Predictions of a model fitted to DFT for materials that may not exist

Calculations on SrCaSb₂ (P4/nmm) with ML-r²SCAN+rVV10 yield a spectral extent of optical hyperbolicity of 1.385 eV.
Calculations on Y₆Ti₇Zn₁₄Pd₃ (P3m1) with ML-r2SCAN meta-GGA yield a spectral extent of optical hyperbolicity of 0.000 eV.
With ML-r2SCAN meta-GGA, we obtain for Sc4Pd2AgZn (P4/mbm) a spectral extent of optical hyperbolicity of 0.000 eV.
With ML-r²SCAN+rVV10, we obtain for Cu₂MgBiSe₄ (I-42m) a spectral extent of optical hyperbolicity of 0.005 eV.
Calculations on Ba₃LaRh₄ (P4/mmm) with ML-r2SCAN meta-GGA yield a spectral extent of optical hyperbolicity of 0.000 eV.
With ML-r2SCAN meta-GGA, we obtain for CaLa₆Cu (P4/mmm) a spectral extent of optical hyperbolicity of 0.000 eV.
Calculations on Nb₇Co₆ (R-3m) with ML-r2SCAN meta-GGA yield a spectral extent of optical hyperbolicity of 0.000 eV.
With ML-r2SCAN meta-GGA, we obtain for Pd₃Ca₄ (Immm) a spectral extent of optical hyperbolicity of 0.000 eV.
Calculations on SrAsAl (Imma) with ML-r2SCAN meta-GGA yield a spectral extent of optical hyperbolicity of 0.000 eV.
With ML-r2SCAN meta-GGA, we obtain for Tl₂Cd₁₇Ag₁₀Mo₂ (R-3c) a spectral extent of optical hyperbolicity of 0.000 eV.
Calculations on Ca₅Rh₂Au (I4/mcm) with ML-r2SCAN meta-GGA yield a spectral extent of optical hyperbolicity of 0.000 eV.
With ML-r2SCAN meta-GGA, we obtain for Sr5InGa5 (P63mc) a spectral extent of optical hyperbolicity of 0.000 eV.
With ML-r2SCAN meta-GGA, we obtain for Mg₂Pt₃Zn₃ (Pmmm) a spectral extent of optical hyperbolicity of 0.000 eV.
Calculations on Mg3Rh4Al2 (P-3m1) with ML-r2SCAN meta-GGA yield a spectral extent of optical hyperbolicity of 0.000 eV.
Calculations on Zr₈BeHg₃Te₁₂Se₄ (P1) with ML-r2SCAN meta-GGA yield a spectral extent of optical hyperbolicity of 0.053 eV.
Calculations on Pt2Au7Al2 (C2/m) with ML-r2SCAN meta-GGA yield a spectral extent of optical hyperbolicity of 0.000 eV.
Calculations on Y₁₀Hf₅Ge₅Sb₈As₁₂ (P-62m) with ML-r2SCAN meta-GGA yield a spectral extent of optical hyperbolicity of 0.004 eV.
Calculations on Sr₃Pt₈Ag (R3m) with ML-r2SCAN meta-GGA yield a spectral extent of optical hyperbolicity of 0.000 eV.
With ML-r2SCAN meta-GGA, we obtain for MgAg₇Pd₂₄ (P-3m1) a spectral extent of optical hyperbolicity of 0.000 eV.
With ML-r2SCAN meta-GGA, we obtain for CaYAs₂ (P4/mmm) a spectral extent of optical hyperbolicity of 0.002 eV.
With ML-r2SCAN meta-GGA, we obtain for La₂MgIr₄Sc₃ (P-4m2) a spectral extent of optical hyperbolicity of 0.000 eV.
Calculations on Ag8Au4Ge (Pm) with ML-r2SCAN meta-GGA yield a spectral extent of optical hyperbolicity of 0.000 eV.
Calculations on Ba₂Rh₃Al₉ (Cmcm) with ML-r2SCAN meta-GGA yield a spectral extent of optical hyperbolicity of 0.000 eV.
Calculations on CaAg₂Zn₁₀ (Fmmm) with ML-r2SCAN meta-GGA yield a spectral extent of optical hyperbolicity of 0.000 eV.
Calculations on BaScGe₂ (P4/mmm) with ML-r2SCAN meta-GGA yield a spectral extent of optical hyperbolicity of 0.001 eV.
With ML-r2SCAN meta-GGA, we obtain for BiGaSbO₆ (P-31c) a spectral extent of optical hyperbolicity of 0.004 eV.
Calculations on BaY₂Al₂S (P4/mmm) with ML-r²SCAN+rVV10 yield a spectral extent of optical hyperbolicity of 0.000 eV.
Calculations on Sc₂AlPt (R-3m) with ML-r2SCAN meta-GGA yield a spectral extent of optical hyperbolicity of 0.000 eV.
With ML-r2SCAN meta-GGA, we obtain for LaMnIrSi₂ (I-4m2) a spectral extent of optical hyperbolicity of 0.000 eV.
Calculations on Ba2Ir3PdSb4 (P-4m2) with ML-r2SCAN meta-GGA yield a spectral extent of optical hyperbolicity of 0.000 eV.
With ML-r2SCAN meta-GGA, we obtain for YNiCu₂Zn (Imm2) a spectral extent of optical hyperbolicity of 0.000 eV.
With ML-r2SCAN meta-GGA, we obtain for Y₃Se₈ (R-3) a spectral extent of optical hyperbolicity of 1.056 eV.